Estimates, from a fitted model

# ML-estimated lattice constant a [nm]; ML-estimated Debye temperature Θ_D [K]; ML-estimated ΔH_f [eV/atom]; ML-estimated tensile modulus [gigapascals]
Be3MgKF9 [P-6c2] = 0.756, 467, -3.58, 70
La1.09Y0.91Zr2O7 [Fd-3m] = 1.083, 534, -3.87, 223
N2H8IrF6 [Fm-3m] = 0.663, 324, -1.20, 35.5
Co3VO4 [P-43m] = 0.4542, 458, -1.60, 158
YSr2PO6 [Fm-3m] = 0.794, 528, -3.37, 193
LaBaGeO4 [I4/mmm] = 0.5286, 368, -3.03, 124
CdSrSi [P63/mmc] = 0.4628, 277, -0.38, 79
W3CuF7 [Pn-3] = 0.856, 225, -1.93, 55
Mn2La2O7 [Fd-3m] = 0.853, 500, -2.90, 212
Ba2SbPO6 [Fm-3m] = 0.867, 275, -2.75, 69
Al7Pt3Er [R-3c] = 0.869, 347, -0.86, 174
Si3Au3Sn2P6 [I-43m] = 0.940, 265, -0.22, 98
MnFeVSn [Fm-3m] = 0.6181, 377, -0.10, 185
PdPr2CaO5 [P4/mbm] = 0.686, 392, -2.97, 163
W3ZnMnO8 [P63mc] = 0.5747, 381, -2.02, 174
FeH4As3PO6 [R3] = 0.970, 290, -1.14, 39.0